Machine-learning estimates, not calculations

Q: What does ML-predicted r2SCAN+rVV10 give for a rhombohedral BaSiF<sub>6</sub>(11-20)/cubic NaF(100) stack?
A: The work per unit area to separate the interface into two free surfaces is 0.4 J/m^2.

Task: estimate the ML-predicted r2SCAN+rVV10 result for an orthorhombic YSi(010)/yellow TlI(010) stack (remark: this method failed a lab check: work of separation).
Answer: work per unit area to separate the interface into two free surfaces 0.7 J/m^2

Task: estimate the ML-predicted r2SCAN+rVV10 result for a fluorite-type PtIn<sub>2</sub>(110)/orthorhombic CaBr<sub>2</sub>(010) stack (remark: this method failed a lab check: work of separation).
Answer: work per unit area to separate the interface into two free surfaces 0.5 J/m^2

Task: estimate the ML-predicted r2SCAN+rVV10 result for a cementite-type Cr<sub>3</sub>C(010)/trigonal Ti<sub>6</sub>O(0001) stack.
Answer: work per unit area to separate the interface into two free surfaces 5.9 J/m^2

Q: What does ML-predicted r2SCAN+rVV10 give for a hexagonal BN(0001)/rhombohedral BaTiF<sub>6</sub>(11-20) stack?
A: The work per unit area to separate the interface into two free surfaces is 0.3 J/m^2.

Task: estimate the ML-predicted r2SCAN+rVV10 result for an orthorhombic ThSe<sub>2</sub>(101)/tetragonal Sm<sub>2</sub>O<sub>2</sub>Te(101) stack.
Answer: work per unit area to separate the interface into two free surfaces 0.6 J/m^2

Task: estimate the ML-predicted r2SCAN+rVV10 result for a γ-Ni(110)/cubic CaO(100) stack (remark: this method failed a lab check: work of separation).
Answer: work per unit area to separate the interface into two free surfaces 1 J/m^2

Task: estimate the ML-predicted r2SCAN+rVV10 result for a monoclinic TiO(201)/orthorhombic InS(010) stack (remark: this method failed a lab check: work of separation).
Answer: work per unit area to separate the interface into two free surfaces 2.4 J/m^2

Q: What does ML-predicted r2SCAN+rVV10 give for a trigonal MgI<sub>2</sub>(0001)/cubic BaZrO<sub>3</sub>(110) stack?
A: The work per unit area to separate the interface into two free surfaces is 0.3 J/m^2.

Q: What does ML-predicted r2SCAN+rVV10 give for a tetragonal YSi<sub>2</sub>(101)/tetragonal Pd<sub>4</sub>S(100) stack?
A: The work per unit area to separate the interface into two free surfaces is 3.7 J/m^2.

Task: estimate the ML-predicted r2SCAN+rVV10 result for a β-DyH<sub>2</sub>(111)/orthorhombic Ag<sub>3</sub>Sn(021) stack.
Answer: work per unit area to separate the interface into two free surfaces 1.6 J/m^2

Task: estimate the ML-predicted r2SCAN+rVV10 result for a rhombohedral Bi(01-12)/CsCl-type VTc(100) stack.
Answer: work per unit area to separate the interface into two free surfaces 3.1 J/m^2

Q: What does ML-predicted r2SCAN+rVV10 give for Pm-3m Ti3AlN(111) on Cmcm YGe3(001)?
A: The work per unit area to separate the interface into two free surfaces is 2.9 J/m^2.

Task: estimate the ML-predicted r2SCAN+rVV10 result for a rhombohedral Pd<sub>20</sub>Te<sub>7</sub>(01-12)/monoclinic NdS<sub>2</sub>(100) stack (remark: this method failed a lab check: work of separation).
Answer: work per unit area to separate the interface into two free surfaces 1.2 J/m^2

Q: What does ML-predicted r2SCAN+rVV10 give for a tetragonal TiH<sub>2</sub>(101)/orthorhombic WTe<sub>2</sub>(001) stack?
A: The work per unit area to separate the interface into two free surfaces is 0.5 J/m^2.

Q: What does ML-predicted r2SCAN+rVV10 give for Pnma Ir2Si(100) on I-42m Ag2BaGeS4(100) (remark: this method failed a lab check: work of separation)?
A: The work per unit area to separate the interface into two free surfaces is 1.7 J/m^2.

Q: What does ML-predicted r2SCAN+rVV10 give for a cubic Laves phase NdMg<sub>2</sub>(111)/monoclinic MnPS<sub>3</sub>(001) stack (remark: this method failed a lab check: work of separation)?
A: The work per unit area to separate the interface into two free surfaces is 1.7 J/m^2.

Q: What does ML-predicted r2SCAN+rVV10 give for the CuAu(101)–TaSi<sub>2</sub>(0001) (C40 structure) interface (remark: this method has passed no lab check, and failed one on pairs that react)?
A: The reversible work per unit area to separate the interface into two free surfaces is 3.1 J/m^2.

Task: estimate the ML-predicted r2SCAN+rVV10 result for a hexagonal YSi<sub>2</sub>(11-20)/low-pressure Mg<sub>3</sub>BN<sub>3</sub>(10-10) stack (remark: this method failed a lab check: work of separation).
Answer: work per unit area to separate the interface into two free surfaces 1.2 J/m^2

Q: What does ML-predicted r2SCAN+rVV10 give for a cubic Nb<sub>3</sub>Sn(110)/A15 W(110) stack?
A: The work per unit area to separate the interface into two free surfaces is 6.2 J/m^2.

Q: What does ML-predicted r2SCAN+rVV10 give for Be(10-11)/K2PtCl4(100) (remark: this method failed a lab check: work of separation)?
A: The work per unit area to separate the interface into two free surfaces is 0.2 J/m^2.

Q: What does ML-predicted r2SCAN+rVV10 give for the Pb(111)–CaMoO<sub>4</sub>(001) (scheelite structure) interface (remark: this method failed a lab check: a work of adhesion's change between two substrates)?
A: The reversible work per unit area to separate the interface into two free surfaces is 0.3 J/m^2.

Q: What does ML-predicted r2SCAN+rVV10 give for a rhombohedral Pt<sub>2</sub>Te<sub>3</sub>(0001)/tetragonal Ba<sub>2</sub>ZnN<sub>2</sub>(101) stack (remark: this method failed a lab check: work of separation)?
A: The work per unit area to separate the interface into two free surfaces is 0.5 J/m^2.

Q: What does ML-predicted r2SCAN+rVV10 give for a tetragonal Fe<sub>2</sub>B(001)/L12 Ni<sub>3</sub>Si(100) stack?
A: The work per unit area to separate the interface into two free surfaces is 6.2 J/m^2.